Ba2BiAlO6 (Cmce)
functional: ML-r2SCAN and r2SCAN+rVV10
highest infrared-active longitudinal optical mode frequency: 730 1/cm

CrSnNbO₆ (P4₂nm, #102)
functional: ML-PBEsol+U
highest infrared-active longitudinal optical mode frequency: 783 1/cm

AgGa₂O₂(AsO₄) (C2/c, #15)
functional: ML-DFT-r2SCAN
highest infrared-active longitudinal optical mode frequency: 937 1/cm

La8CdTe7S8 (P-3m1)
functional: ML-r2SCAN+rVV10 and r2SCAN
highest infrared-active longitudinal optical mode frequency: 302 1/cm

Ag₂CdSiSe₄ (P-1, #2)
functional: ML-r2SCAN and r2SCAN+rVV10
highest infrared-active longitudinal optical mode frequency: 435 1/cm

Dy₄GaTe₂PSe₈ (C2/c, #15)
functional: ML-r2SCAN and r2SCAN+rVV10
highest infrared-active longitudinal optical mode frequency: 391 1/cm

CaLa₂O₄ (Pnma, #62)
functional: ML-DFT-r2SCAN
highest infrared-active longitudinal optical mode frequency: 586 1/cm

Ag2MgSnTe4 (I-42m)
functional: ML-r2SCAN and r2SCAN+rVV10
highest infrared-active longitudinal optical mode frequency: 255 1/cm

K₂InMoF₆ (Pmmn, #59)
functional: ML-r2SCAN+U+rVV10 and HSE06
highest infrared-active longitudinal optical mode frequency: 551 1/cm

YOF (R-3m, #166)
functional: ML-DFT-r2SCAN
highest infrared-active longitudinal optical mode frequency: 613 1/cm

NaBeSiAgTe₄ (P1, #1)
functional: ML-r2SCAN and r2SCAN+rVV10
highest infrared-active longitudinal optical mode frequency: 450 1/cm

BaCo(SeO₄)₂ (P-1, #2)
functional: ML-r2SCAN+U and HSE06
highest infrared-active longitudinal optical mode frequency: 932 1/cm